Crystal & Symmetry & System & Functional & E_ads of OH (HSE06) [eV] \\
\hline
Au3Co3Mn2 & R3m & (01-18) facet & an ML model of the study of adsorption in HSE06 (starting from r2SCAN's structures) & -0.32 \\